Predictions of a model fitted to DFT (not first-principles results):

* Tl2GeTe3O12 (space group Pnnm), (010) surface: an ML model of the study of adsorption in HSE06 (starting from r2SCAN's structures) adsorption energy of OH by HSE06 1.85 eV